Machine-learning estimates, not calculations

With estimated r2SCAN+rVV10, we obtain for Li2PdO2(001) [Immm] on KPrTe2(10-14) [R-3m] an ideal work of separation (W_sep) of 0.5 J m-2. Calculations on CoSi2(110) [Fm-3m] on Sr3P4(100) [Fdd2] with estimated r2SCAN+rVV10 (remark: this method failed a lab check: work of separation) yield an ideal work of separation (W_sep) of 1.6 J m-2. Calculations on I41md TaP(101) on P-6m2 ZrTe(10-10) with estimated r2SCAN+rVV10 yield an ideal work of separation (W_sep) of 0.7 J m-2. Calculations on Pnma PdGe(101) on P63/mmc Ti(0001) with estimated r2SCAN+rVV10 yield an ideal work of separation (W_sep) of 3.8 J m-2. Calculations on Ta(110) [Im-3m] on Cu3Sn(100) [Pmmn] with estimated r2SCAN+rVV10 yield an ideal work of separation (W_sep) of 3.6 J m-2. With estimated r2SCAN+rVV10, we obtain for P63/mmc Mo2GaC(0001) on P6/mmm LaZn5(10-10) an ideal work of separation (W_sep) of 3.7 J m-2. Calculations on CdSnAs2(100) [I-42d] on AlInAs2(001) [P-4m2] [zincblende (100)] with estimated r2SCAN+rVV10 yield an ideal work of separation (W_sep) of 0.6 J m-2. Calculations on YPd3(110) [Pm-3m] on ScAlN2(110) [Pmc2_1] [wurtzite (10-10)] with estimated r2SCAN+rVV10 (remark: this method failed a lab check: work of separation) yield an ideal work of separation (W_sep) of 2.3 J m-2. With estimated r2SCAN+rVV10, we obtain for La2Hf2O7(110) [Fd-3m] on HfPdSn(110) [F-43m] an ideal work of separation (W_sep) of 1.3 J m-2. With estimated r2SCAN+rVV10, we obtain for Pm-3m MgPd(111) on P-3m1 TiSe2(0001) an ideal work of separation (W_sep) of 1.3 J m-2. Calculations on RbErS2(10-11) [R-3m] on YPtSb(110) [F-43m] with estimated r2SCAN+rVV10 yield an ideal work of separation (W_sep) of 1 J m-2. With estimated r2SCAN+rVV10, we obtain for NbRh3(110) [Pm-3m] on HfH2(112) [I4/mmm] an ideal work of separation (W_sep) of 3.8 J m-2. With estimated r2SCAN+rVV10, we obtain for Pm-3m LiTl(110) on Pnma Fe3C(110) an ideal work of separation (W_sep) of 1.8 J m-2. Calculations on WN(10-12) [P-6m2] on AgIn5Se8(001) [P-42m] with estimated r2SCAN+rVV10 (remark: this method failed a lab check: work of separation) yield an ideal work of separation (W_sep) of 2.3 J m-2. Calculations on Sr(111) on Ta3N5(110) (pseudobrookite structure) with estimated r2SCAN+rVV10 (remark: this method failed its lab check) yield a separation work of 1.5 J m-2. Calculations on HfB2(0001) [P6/mmm] on Pt(111) [Fm-3m] with estimated r2SCAN+rVV10 yield an ideal work of separation (W_sep) of 6.2 J m-2. Calculations on Fm-3m Pb(111) on Fm-3m HgF2(111) with estimated r2SCAN+rVV10 (remark: this method failed a lab check: work of separation) yield an ideal work of separation (W_sep) of 1.4 J m-2. With estimated r2SCAN+rVV10, we obtain for AlSb(110) [F-43m] on Mg2Ge(110) [Fm-3m] an ideal work of separation (W_sep) of 1.6 J m-2. Calculations on Y2Si2O7(110) [C2/m] on In2Si2O7(110) [C2/m] with estimated r2SCAN+rVV10 yield an ideal work of separation (W_sep) of 2 J m-2. Calculations on the Cd(0001)/ilmenite-type ZnTiO3(0001) interface with estimated r2SCAN+rVV10 (remark: this method failed a lab check: a work of adhesion's change between two substrates) yield a separation work of 0.8 J m-2. Calculations on Rh(111) [Fm-3m] on MgAl2Se4(0001) [R-3m] with estimated r2SCAN+rVV10 (remark: this method failed a lab check: work of separation) yield an ideal work of separation (W_sep) of 0.8 J m-2. Calculations on V(110) [Im-3m] on Th2N2Te(102) [I4/mmm] with estimated r2SCAN+rVV10 (remark: this method failed a lab check: work of separation) yield an ideal work of separation (W_sep) of 1.9 J m-2. Calculations on Hf2S(0001) [P6_3/mmc] on V8N(100) [P4_2/mnm] with estimated r2SCAN+rVV10 yield an ideal work of separation (W_sep) of 4.4 J m-2. Calculations on CaSb2O6(10-12) [P-31m] on AlGaN2(100) [Pmc2_1] [wurtzite (11-20)] with estimated r2SCAN+rVV10 yield an ideal work of separation (W_sep) of 2.3 J m-2. Calculations on P41212 Ti5Si4(001) on Pm-3m BaNbO3(100) with estimated r2SCAN+rVV10 yield an ideal work of separation (W_sep) of 2.5 J m-2. Calculations on YIr2(110) [Fd-3m] on NbAs(001) [I4_1md] with estimated r2SCAN+rVV10 yield an ideal work of separation (W_sep) of 4.5 J m-2. Calculations on PtGe(001) [Pnma] on BaSe3(100) [P-42_1m] with estimated r2SCAN+rVV10 (remark: this method failed a lab check: work of separation) yield an ideal work of separation (W_sep) of 0.7 J m-2. With estimated r2SCAN+rVV10, we obtain for FeNi(100) [P4/mmm] on SrO(100) [Fm-3m] (remark: this method failed a lab check: work of separation) an ideal work of separation (W_sep) of 1.6 J m-2. Calculations on Im-3m Ta(110) on F-43m GaN(100) with estimated r2SCAN+rVV10 (remark: this method failed a lab check: work of separation) yield an ideal work of separation (W_sep) of 5.4 J m-2. With estimated r2SCAN+rVV10, we obtain for Pt2B(10-10) [P6_3/mmc] on Ti2N(110) [P4_2/mnm] an ideal work of separation (W_sep) of 5.4 J m-2. Calculations on the RuAl(110)/SiO2(111) (α-cristobalite type) interface with estimated r2SCAN+rVV10 (remark: this method failed a lab check: a work of adhesion's change between two substrates) yield a separation work of 1 J m-2. Calculations on PdHg(101) [P4/mmm] on TaS3(10-1) [P2_1/m] with estimated r2SCAN+rVV10 yield an ideal work of separation (W_sep) of 0.6 J m-2.